Approximate values: calculated results with some random noise added.

Modelling F migration by the interstitial mechanism in LiTaO3 (R3c, rhombohedral, charge -1) with approximate hybrid DFT (HSE06), one finds that the migration barrier (in all three dimensions) is about 0.8 eV.
We consider As for Si in plane 2 (site 1, with 4 Si as neighbours) at a contact of amorphous Pt0.50Si0.50 on Si, sample 4, for which the approximate HSE06 + spin-orbit coupling segregation energy from the bulk is -1.01 eV.
This section concerns Sn in W at 550 K, whose free energy of segregation to grain boundaries in approximate DFT (r2SCAN) is -1.52 eV.
Approximate PBE0 | F_O–F_O in ordered Hf0.5Zr0.5O2 (Pc, No. 7, ordered arrangement of the alloy atoms) | binding energy (positive if they attract) (F_O(+1) + F_O(+1) → F_O–F_O(+2)) | -0.59 eV
